a-ZrO2 with an YIr metal gate | ML-DFT (r2SCAN) (remark: a learned potential made the glass; this method failed a lab check) | effective work function: 3.63 eV
a-HfO2 with a Cu3Tc metal gate | ML-DFT (r2SCAN) (remark: a learned potential made the glass; this method failed a lab check) | effective work function: 4.02 eV